Neural-network predictions for possibly hypothetical materials (not first-principles results):

1. Ir(001) on ZnTiO3(0001) (ilmenite structure): ML-r²SCAN+rVV10 with HSE06 band edges barrier height Φ_Bn 2.30 eV
2. lithiophosphate-type Li3PO4(110) covered by Pd(001): ML-r²SCAN+rVV10 with HSE06 band edges barrier height Φ_Bn 5.02 eV
3. rock salt-type LiF(110) covered by K(110): ML-r²SCAN+rVV10 with HSE06 band edges barrier height Φ_Bn 4.01 eV
4. ZrO2(101) (tetragonal zirconia type) covered by Be(0001): ML-r²SCAN+rVV10 with HSE06 band edges barrier height Φ_Bn 1.59 eV
5. rutile-type MgF2(110) covered by Cd(0001): ML-r²SCAN+rVV10 with HSE06 band edges barrier height Φ_Bn 2.26 eV
6. orthorhombic perovskite-type LaScO3(001) covered by Ni(111): ML-r²SCAN+rVV10 with HSE06 band edges barrier height Φ_Bn 2.46 eV
7. Cr(110) on CaF2(111) (fluorite structure): ML-r²SCAN+rVV10 with HSE06 band edges barrier height Φ_Bn 3.03 eV
8. Si3N4(10−10) (β-silicon nitride type) covered by Cu(111): ML-r²SCAN+rVV10 with HSE06 band edges barrier height Φ_Bn 3.70 eV